Approximate values: calculated results with some random noise added.

Checked the approximate hybrid DFT (HSE06) association energy for neutral defects (positive means attraction) for the Si_{Ga}–Si_{Ga} complex in zinc blende GaP (F-43m) and got about 0.3 eV.
Here the partition energy ΔE_part (Si0.75Ge0.25 − Si) for interstitial Li at the Si0.75Ge0.25/Si(001) interface (1.69×10¹⁴ per cm²) (remark: the alloy is an ordered stand-in) is given by approximate hybrid DFT (HSE06) as -0.08 eV.
This section concerns the Mo_{W}–Vac_{Se} complex in 2H-WSe2 (P63/mmc), whose E(0/−) - E_VBM in approximate hybrid DFT (HSE06) is about 1.4 eV.
Result for Al in place of Ge or Si at the interface of Si0.5Ge0.5 on Si(111) (1.95×10¹⁴ per cm²) (remark: the alloy is an ordered stand-in), approximate hybrid DFT (HSE06) level, segregation energy from bulk Si: about -0.4 eV.
Within the approximate DFT (r2SCAN) approximation, the Ev(Ge) - Ev(Si) for the interface between Ge and the Si(111) substrate takes the value 0.8 eV.
Our approximate DFT (r2SCAN) estimate of the intergranular segregation free energy for S in Co at 700 K is -1.00 eV.
For interstitial Cu at the In0.5Al0.5As/InP(001) interface (0.72×10¹⁴ per cm²), the bulk-to-interface segregation energy ΔE_seg (InP bulk reference) at the approximate DFT (r2SCAN) level of theory is 0.00 eV.
According to approximate hybrid DFT (HSE06), the segregation energy from bulk Ge for Zn in place of Ge at the interface of GaAs on Ge(110) (1.46×10¹⁴ per cm²) equals about -0.23 eV.
For the work of separation W_sep without relaxation of the amorphous HfO2–Mn3Nb interface (remark: a learned potential made the glass), approximate DFT (r2SCAN) yields about 3.2 J m-2.
For the Ev(phosphorene) - Ev(BiTeBr) for a bilayer with BiTeBr on top of phosphorene (remark: unreliable, as it has next to no gap; this method failed a lab check: barrier for holes), the approximate r²SCAN+rVV10 with HSE06 band edges value is about 1.01 eV.
Going by approximate r²SCAN (Ansatz, on a learned potential's structure, coarse mesh), the segregation energy per point defect for the Σ5(310) grain boundary of Cu doped interstitially with S at site 1 should be -0.66 eV.
The value we adopt for the approximate DFT (r2SCAN) segregation energy from bulk Si of Na in an interfacial interstitial site of the Ge-on-Si(110) heterostructure (1.59×10¹⁴ per cm²) is -0.42 eV.
